Neural-network predictions for materials that may not exist (not first-principles results)

ML-r2SCAN meta-GGA run on Lu4Zn4N (space group I4/mmm, #139) finished: Debye temperature = 300 K
ML-r2SCAN shifted to the HSE06 gap run on Ru2(SeO4)3 (space group Cmm2, #35) finished: estimated absorption edge offset above Eg = 0.07 eV
ML-r2SCAN meta-GGA run on ZnCrO4 (space group Cmcm, #63) finished: phonon free energy at 100 K = 73 meV per atom
ML-r2SCAN meta-GGA run on Ti5MnAl2 (space group I4/mmm, #139) finished: reflectivity for light of wavelength 450 nm = 55 %
ML-r2SCAN meta-GGA run on LaPtMg (space group Pnma) finished: DOS at EF = 0.6 per eV per atom
ML-r2SCAN meta-GGA run on Rb2K4LiMg8Ga8PH2O2F48 (space group P1, #1) finished: cohesive energy = 4.4 eV per atom
ML-r2SCAN meta-GGA run on CsUO3Cl (space group P21/m), at 300 K finished: heat-capacity-weighted anharmonic linewidth (% of frequency) = 5.0
ML-r2SCAN meta-GGA run on TaPdIrPt (space group Pmmm, #47) finished: 66 component of the elastic stiffness tensor in Voigt notation = 180 GPa